Estimated by a model fitted to DFT

Formula; Functional; Remark; Work of separation [J/m^2]
C2/m Ni3Sn4(100) on a Fm-3m LaN(100) substrate; ML-predicted r2SCAN+rVV10; this method failed a lab check: work of separation; 1.84
P-31m Ta2N(10-10) on a P63/m Nb3Te4(10-10) substrate; ML-predicted r2SCAN+rVV10; -; 2.83
Fm-3m GeTe(100) on a P42/ncm AuBr(001) substrate; ML-predicted r2SCAN+rVV10; -; 0.28
Pnma TiSi(001) on a P-62m CaAgAs(10-10) substrate; ML-predicted r2SCAN+rVV10; this method failed a lab check: work of separation; 1.85
P4/mbm Mo3B2(100) on a F-43m HfPdSn(100) substrate; ML-predicted r2SCAN+rVV10; this method failed a lab check: work of separation; 4.3
I4/mmm ZrAl3(001) on a Pm-3m TmIn3(100) substrate; ML-predicted r2SCAN+rVV10; -; 2.17
P63/mmc Sm(0001) on a Fm-3m NbC(100) substrate; ML-predicted r2SCAN+rVV10; -; 2.65
Pm-3m CoAl(110) on a Fdd2 Sr3As4(110) substrate; ML-predicted r2SCAN+rVV10; this method failed a lab check: work of separation; 1.46
Im-3m Ir3Ge7(100) on an I41md NbAs(001) substrate; ML-predicted r2SCAN+rVV10; -; 3.61
Fm-3m Rh(110) on a Cc Cu2SnS3(010) substrate; ML-predicted r2SCAN+rVV10; this method failed a lab check: work of separation; 3.08
Fd-3m Pd13Te3(111) on a P6/mmm YCu5(0001) substrate; ML-predicted r2SCAN+rVV10; -; 3.71
P42/mnm TiO2(110) on a Pm-3m RbCaF3(110) substrate; ML-predicted r2SCAN+rVV10; -; 1.47